Approximate values from a learned model for known or invented materials (not first-principles results)

| Crystal | Space group | Method | Birefringence |
|---|---|---|---|
| Cs2GdYS4 | P-3m1 | ML-r2SCAN, of the electrons alone, at long wavelengths | 0.13 |
| Ba2FeO2F | R-3m | ML-DFT (r2SCAN) | 0.25 |
| Rb2Nb2Fe2Se13 | Immm | ML-hybrid DFT (HSE06) | 0.65 |
| K2FeGaSi4O12 | C2 | ML-HSE06, on the structure from r2SCAN+U, of the electrons alone, at long wavelengths | 0.03 |
| CsRbB2F8 | P2_1 | ML-DFT (r2SCAN) | 0.00 |
| Mg2CdZnS4 | Cc | ML-DFT (r2SCAN) | 0.02 |
| CuHfO3 | Amm2 | ML-hybrid DFT (HSE06) | 0.21 |
| MgZn2Se3 | Cc | ML-HSEsol, of the electrons alone, at long wavelengths | 0.01 |
| K5Ni2F12 | C2/m | ML-hybrid DFT (HSE06) | 0.04 |
| K2SiAs2 | Ibam | ML-hybrid DFT (HSE06) | 0.54 |
| Al2O5 | C2/m | ML-hybrid DFT (HSE06) | 0.18 |
| Rb2ZnF4 | I4/mmm | ML-hybrid DFT (HSE06) | 0.01 |
| Tl2PbI4 | C2/m | ML-hybrid DFT (HSE06) | 0.14 |
| C15H14O6 | P2_1 | ML-r2SCAN+rVV10 and HSE06 | 0.17 |
| BiIn2Se4 | P4/nnc | ML-hybrid DFT (HSE06) | 0.07 |
| CeMoIO4 | P-1 | ML-hybrid DFT (HSE06) | 0.17 |
| YBiRu2S7 | Imma | ML-hybrid DFT (HSE06) | 0.30 |
| Bi6ZrO8(PO4)2 | C2 | ML-DFT (r2SCAN) | 0.11 |
| YCr3Se6 | P6_3/mcm | ML-DFT (r2SCAN) | 0.32 |
| Pr3Ta2Mo2O14 | P2/c | ML-hybrid DFT (HSE06) | 0.18 |
| TaO(SbO4) | R-3 | ML-r2SCAN, of the electrons alone, at long wavelengths | 0.05 |
| Na5Mn3As2O10 | Pmmm | ML-PBEsol+U, on the structure from r2SCAN+U, of the electrons alone, at long wavelengths | 0.05 |
| PdO2 | Pnma | ML-PBE0, of the electrons alone, at long wavelengths | 0.77 |
| BaHgSe2 | Pmc2_1 | ML-hybrid DFT (HSE06) | 0.18 |
| Li4CuNi3(SbO4)4 | Pm | ML-HSE06, on the structure from r2SCAN+U, of the electrons alone, at long wavelengths | 0.08 |
| Zn2Ti2AsSb3 | C2 | ML-hybrid DFT (HSE06) | 0.18 |
| SrCr2F6 | C2/m | ML-hybrid DFT (HSE06) | 0.03 |
| ordered WSe0.5S1.5 | P-6m2 | ML-hybrid DFT (HSE06) | 1.38 |
| BiCu2InSe4 | I-42m | ML-r2SCAN and r2SCAN+rVV10 | 0.16 |
| AcZnAl5O10 | P2_1/c | ML-hybrid DFT (HSE06) | 0.02 |
| Ba3Ge3P2N2O11 | P-1 | ML-hybrid DFT (HSE06) | 0.04 |
| PaO(AsO4) | Pnma | ML-hybrid DFT (HSE06) | 0.07 |